We used a machine-learned model to estimate what the named method would give for every value below; these are not calculations or measurements. Some random noise has been added.

At the ML-r2SCAN+rVV10 level, the film-substrate work of separation (including relaxation, with the impurity remaining on the surface where it is more stable) for a layer of rhodium(001) on a substrate of aluminum fluoride (10-10) (rhombohedral trifluoride type) with an amount of F equivalent to 0.71 ML sandwiched between them (remark: this method failed a lab check: a work of adhesion's change between two substrates) is 0.41 J/m².
[ML-r²SCAN] The work of adhesion (energy per area to part the interface into relaxed surfaces, leaving the impurity where the energy is lower) for the silver(111)/titanium dioxide (110) (rutile structure) junction incorporating 6.1 atoms/nm² of F (remark: not checked against measurements) is 1.4 J/m².
Based on ML-r²SCAN, the work of separation (relaxed, with the impurity staying on whichever surface gives the lower energy) for yttrium disilicate (110) (thortveitite type) coated with molybdenum(110), with a sheet density of 1.3e15 C atoms per cm² at the boundary (remark: not checked against measurements) is estimated at 0.0 J/m².
Next is the silver(111)/vanadium nitride (001) (rock salt type) interface with an amount of O equivalent to 0.92 ML (remark: not checked against measurements), where ML-r²SCAN puts the impurity-modified work of separation at about 0.7 J/m².
In ML-r2SCAN+rVV10, the work of separation (relaxed, with the impurity staying on whichever surface gives the lower energy) associated with calcium(001) in contact with WC-ended ditungsten carbide (110) (ζ-Fe2N type) across an interface containing S at a coverage of 1.25 ML (remark: this method has passed no lab check, and failed one on pairs that react) is 1.5 J/m².
